Estimates, from a fitted model

Table. ML-estimated band gap E_g [eV].
Ba3.73La0.33Sn0.67Bi1.27Se8 = 1.51
LaSc3S6 = 1.86
RbCdAs = 0.42
Cd0.8905Hg0.0989Bi0.0222Se0.9884 = 1.35
Tl2Ni3W3S13 = 1.18
RbAuCl3 = 1.70
Bi2.85Sb0.15Te4Cl5O10 = 3.11
Sr3Se3Cl0.92Br0.08O8 = 4.42
ScSeBr = 2.41
Ni(BiTe2)2 = 0.03
TaAsO4 = 3.65
Eu3Ag2Ge1.98Sn0.02Se8 = 1.99
Gd2TiZn0.95Mg0.05O6 = 3.76
AuB0.8Sb1.2 = 0.84
CaCe2Se4 = 1.86
Na1.92K0.08SrGeS4 [R3c] = 3.81
MnCl1.86F0.14 = 5.70
ZrHf2N4 = 1.52
ClGdO4Y2 = 5.30
B0.9C0.1N = 5.53
KCdAsSe3 = 1.96
Ca3As8P2I2O19 = 3.53
LiSb = 0.57
Co4Ta0.03Nb1.97O9 = 2.37
KDySe2 = 3.09
Cs2Na0.94K0.06GaP2 = 1.53
Cs3.6Sr0.4P23 = 1.91
Cd18Cl10Ni2S15 = 2.31
Na2HgGeTe4 = 0.93
Cu1.8S0.9Se0.1 = 1.98
LiI0.9Br0.1O3 = 4.16
As3N5 = 2.59